Machine-learning estimates, not calculations

monoclinic HfO$_2$, Si$_\text{Hf}$-Li$_\text{i}$ complex by ML-estimated HSE06 (remark: shallow levels aren't counted) => ε(0/+) − E$_v$ 4.52 eV